Properties predicted by machine learning for known or invented materials (not calculations).

crystal, space group, case, functional, remark, result
Be₂Ge₂AsP₃, "C2, no. 5", Sb-on-Ge substitution, ML-HSE06, further charges may be stable, transition level above valence band (+1/0) 1.39 eV
LiBiSi₂O₆, "C2/c, no. 15", -, ML-r2SCAN, -, predicted band gap 4.24 eV
"junction between In₀.₆₂₅Al₀.₁₈₇₅Ga₀.₁₈₇₅As and Hg₀.₅₆₂₅Cd₀.₄₃₇₅S₀.₅₆₂₅Se₀.₄₃₇₅, strained to InP (001)", -, -, ML-HSE06+SOC, this method failed a lab check, electron barrier from the first layer into the second -0.65 eV
amorphous SiO₂–HfO₂ dielectric stack incorporating a layer of Sn–Zr–O with cation fractions of 75% Sn and 25% Zr, -, -, ML-r2SCAN, a learned potential made the glass; this method failed a lab check; the HfO2 is largely crystalline, threshold shift -0.057 V